formula, symmetry, method, result
GaGeMoO6, "P4_2nm, No. 102", ML-r2SCAN+U, magnon bandwidth 23 meV
La7AgP2N2, "P6_3/mmc, No. 194", ML-r2SCAN+rVV10, resistivity times mean free path along worst axis 54 ×10⁻¹⁶ Ω m²